Estimated by a model fitted to DFT

At the ML-r2SCAN+rVV10 level, a MoSi2(001)/Ti2InN(10-10) stack shows a work of separation of 2.12 J/m².
At the ML-r2SCAN+rVV10 level, a ScAl3(100)/TaO2(100) stack shows a work of separation of 1.71 J/m².
At the ML-r2SCAN+rVV10 level, I4/mmm In(101) on R-3m Bi2Te2Se(0001) (remark: this method failed a lab check: work of separation) shows a work of separation of 0.42 J/m².
At the ML-r2SCAN+rVV10 level, a Cu(100)/GaP(100) stack (remark: this method failed a lab check: work of separation) shows a work of separation of 2.4 J/m².
According to ML-r2SCAN+rVV10, a SrHg(111)/Ru(0001) stack has a work of separation of 2.27 J/m².
At the ML-r2SCAN+rVV10 level, R-3m HgIn(11-20) on P63/mmc Zr(0001) shows a work of separation of 2.65 J/m².
At the ML-r2SCAN+rVV10 level, a Pt(110)/InGaAs2(112) [zincblende (110)] stack (remark: this method failed a lab check: work of separation) shows a work of separation of 3.03 J/m².
At the ML-r2SCAN+rVV10 level, the interface between Rh(111) and Ga2O3(0001) (corundum structure) (remark: this method failed a lab check: a work of adhesion's change between two substrates) shows a work of separation of 1.49 J/m².
At the ML-r2SCAN+rVV10 level, a WC(10-10)/BaCu4S3(010) stack (remark: this method failed a lab check: work of separation) shows a work of separation of 0.88 J/m².
At the ML-r2SCAN+rVV10 level, a Ta2Se(001)/CsGeI3(11-20) stack (remark: this method failed a lab check: work of separation) shows a work of separation of 0.23 J/m².
According to ML-r2SCAN+rVV10, Ir(111) on WC-ended W2C(110) (ζ-Fe2N structure) (remark: this method has passed no lab check, and failed one on pairs that react) has a work of separation of 4.61 J/m².
At the ML-r2SCAN+rVV10 level, a Li2Se(110)/BaMg2Bi2(0001) stack shows a work of separation of 0.74 J/m².
According to ML-r2SCAN+rVV10, a MgAl2O4(110)/Li2Se(110) stack has a work of separation of 1.24 J/m².
At the ML-r2SCAN+rVV10 level, a Pd4S(100)/CuBS2(103) stack (remark: this method failed a lab check: work of separation) shows a work of separation of 1.73 J/m².
According to ML-r2SCAN+rVV10, a PbTe(111)/Li2S(111) stack has a work of separation of 0.3 J/m².
According to ML-r2SCAN+rVV10, F-43m AlP(111)A on I4/mmm Dy2O2Te(101) has a work of separation of 1.36 J/m².